Estimates, from a fitted model

Recall: the ML-estimated band gap E_g of Li1.94Cu0.06Se (Fm-3m) is 3.09 eV.
The ML-estimated fundamental gap shown by Na2Cu4Te3 is 1.17 eV.
Exercise 4. Use the fact that the ML-estimated fundamental gap of K2Os0.25Sn0.75Br6 (Fm-3m) is 1.01 electron volts.
ML-estimated fundamental band gap [SrTiCrB3O9] = 2.60 eV
Using Fe2CdZn2Te5? Its ML-estimated band gap is 0.79 electronvolts.
Quick answer: Rb3TbF6 has a room-temperature ML-estimated energy gap of 10.14 eV.
% Ca3Al2P3.2As0.8: ML-estimated band gap = 1.71 electron volts
Caption: In0.9Li0.1Se unit cell. ML-estimated band gap: 1.45 eV.
At room temperature, SrLaAgS3 has an ML-estimated E_g of 3.2 electron volts.
Reminder to self: ML-estimated band gap of ZnCO2 = 4.45 eV.
Near room temperature, the ML-estimated bandgap of GaCu0.1Ag0.9Se2 is 1.81 eV.
The ML-estimated band gap of LaGaOSe2 has a value of 2.09 electron volts.